Machine-learning estimates, not calculations

crystal, method, remark, result
trigonal HfTe2(0001) covered by hexagonal LiPd(10-10), surrogate r²SCAN+rVV10, -, ideal work of separation (W_sep) 1.4 J m⁻²
cubic KCl(110) covered by A15 Cr3Si(111), surrogate r²SCAN+rVV10, this method failed a lab check: work of separation, ideal work of separation (W_sep) 0.7 J m⁻²
trigonal Li2CeP2(0001) covered by hexagonal Ho(10-10), surrogate r²SCAN+rVV10, this method failed a lab check: work of separation, ideal work of separation (W_sep) 1.6 J m⁻²
cubic ScPdSb(100) covered by cubic ZrC(100), surrogate r²SCAN+rVV10, this method failed a lab check: work of separation, ideal work of separation (W_sep) 1.4 J m⁻²
Re(0001) bonded to B-terminated TaB2(0001) (aluminium diboride structure), surrogate r²SCAN+rVV10, "this method has passed no lab check, and failed one on pairs that react", separation work 4.7 J m⁻²
Im-3m W(110) on I-42d AgAlS2(103), surrogate r²SCAN+rVV10, this method failed a lab check: work of separation, ideal work of separation (W_sep) 2.4 J m⁻²
cubic CdS(111)B covered by hexagonal MoS2(0001), surrogate r²SCAN+rVV10, -, ideal work of separation (W_sep) 0.3 J m⁻²
cubic CaSe(100) covered by cubic GaSb(110), surrogate r²SCAN+rVV10, -, ideal work of separation (W_sep) 0.4 J m⁻²